Note: every value here is a machine-learned estimate of the named method's result; none was calculated or measured. Some random noise has been added.

For the relaxed adhesion energy (work per area to split the interface, minimized over which surface keeps the impurity) for Pd (001) in contact with bixbyite-structured Y2O3 (110) across an interface containing Mn at 1/3 monolayer coverage (remark: this method failed a lab check: a work of adhesion's change between two substrates), the estimated r2SCAN+rVV10 value is 1.8 J/m^2.
When HfO2 (-111) (baddeleyite type) coated with In (101), with 5.3e14 C atoms per square centimetre at the boundary (remark: not checked against measurements) is treated with estimated r²SCAN, the relaxed work of separation (impurity left on the energetically preferred surface) is about 0.15 J/m^2.
The estimated r²SCAN functional places the relaxed interfacial work of separation for Al (001) on rock salt-structured HfC (110) with 13.2 S atoms per square nanometre where the two meet (remark: not checked against measurements) at about 1.6 J/m^2.
Question: For an overlayer of Cr (110) on matlockite-structured LaOBr (001) with 0.62 ML of Cl at the buried interface (remark: this method failed a lab check: a work of adhesion's change between two substrates), what is the relaxed interfacial work of separation in estimated r2SCAN+rVV10? Answer: 0.3 J/m^2.
Question: For Tl (0001) deposited over 3.7e14 P atoms per square centimetre on aluminium diboride-structured MgB2 (10-11) (remark: not checked against measurements), what is the interfacial work of separation in estimated r²SCAN? Answer: about 0.7 J/m^2.
Note that the estimated r2SCAN+rVV10 work of adhesion (energy per area to part the interface into relaxed surfaces, leaving the impurity where the energy is lower) for the interface between Ni (001) and rock salt-structured SrO (001) containing N at a dose of 7.6e14 cm^-2 (remark: this method failed a lab check: a work of adhesion's change between two substrates) is 1.0 J/m^2.
